Machine-learning estimates for real and hypothetical materials

When the Au(111)–GaSe monolayer interface is calculated with ML-r2SCAN+rVV10, the unrelaxed W_sep is 0.50 J/m^2. We ran ML-r2SCAN+rVV10 with HSE06 band edges on SiO2(01-11) (P3221)/SrTiN2(001) (P4/nmm), fit 2 and found that its valence band step from SrTiN2 to SiO2 is -3.84 eV. When Zn2Ge2AsP3 [No. 5] is calculated with ML-DFT (r2SCAN), the isotopically pure average lattice thermal conductivity at 300 K (r2SCAN, BTE) is 30.6 W m⁻¹ K⁻¹. We ran ML-r2SCAN+U on Mg2CoF6 [R3] and found that its formation energy per atom is -3.32 eV per atom. When amorphous Si–Mg–O (31 at.% Si, 3.4 at.% Mg and 65.5 at.% O) is calculated with ML-hybrid DFT (HSE06) (remark: a learned potential made the glass), the estimated E_gap (incl. tail states) is 5.90 eV. We ran ML-DFT (r2SCAN) on Hf in Al at 450 K and found that its free energy change per solute atom on segregation from the bulk to grain boundaries is -0.34 eV. We ran ML-DFT (r2SCAN) on ZrZnCu4Au2 [No. 59] and found that its K0 is 148 GPa. When Pr4AsSe3 [I4/mmm] is calculated with ML-r2SCAN+rVV10, the formation energy per atom is -2.09 eV per atom. When amorphous As18Si7Se61Te14 is calculated with ML-hybrid DFT (HSE06) (remark: a learned potential made the glass), the estimated gap without tail states is 2.02 eV. When a S antisite on the Hg site (S_Hg) in HgTl2S4 [No. 82] is calculated with ML-DD-RSH-CAM (remark: further charges may be stable), the (0/+) CTL above the VBM is 0.89 eV. We ran ML-r2SCAN+rVV10 on amorphous Ti–Zr–Y–O (24.7 at.% Ti, 6.1 at.% Zr, 3 at.% Y and 66.2 at.% O) (remark: a learned potential made the glass) and found that its energy of formation is -3.43 eV per atom. When Hf on 4H-SiC(000-1) is calculated with ML-r2SCAN with HSE06 band edges (remark: this method failed a lab check), the ΦBn is 0.74 eV.